Predictions of a model fitted to DFT (not simulated directly)

[ML-DFT (r2SCAN)] hexagonal BaTiAs (P6̄2m): volume = 27.8 Å³/atom
[ML-DFT (r2SCAN)] YHfVCr2Au (Amm2): elastic constant (C13) = 63 GPa
[ML-DFT (r2SCAN)] Nd2Mn5VGe4B3 (Cm): vibrational free energy (100 K) = 43.0 meV/atom
[ML-r2SCAN+rVV10] orthorhombic SrBa₂SiSe₅ (Cmc2₁): distance to the next valence band = 0.008 eV
[ML-r2SCAN+rVV10 and r2SCAN] triclinic GeSO₄ (P1̄): electron polaron mass = 2.29 m_e
[ML-r2SCAN+rVV10] Tl4HgBr6 (P4/mnc): hydrostatic bulk modulus = 24 GPa
[ML-DFT (r2SCAN)] hexagonal Zn₆HfY₂ (P6/mmm): density = 7.41 g/cm³
[ML-hybrid DFT (HSE06)] tetragonal NbCoLiO₄ (P4₁22): magnetisation = 0.000 T
[ML-r2SCAN+U shifted to the HSE06 gap] trigonal WZnF₆ (P3̄1c): onset of direct absorption at 1 per μm = 4.21 eV
[ML-DFT (r2SCAN)] hexagonal Sn₈KP₆IO₂₄ (P6̄): volume = 16.8 Å³/atom
[ML-DFT (r2SCAN)] tetragonal SnNi₈Co₂GaMn₂Ca (P4/nmm): resistivity times mean free path = 14.6 ×10⁻¹⁶ Ω m²
[ML-DFT (r2SCAN)] monoclinic NaHTeOF₄ (P2₁): total infrared intensity = 3733 km/mol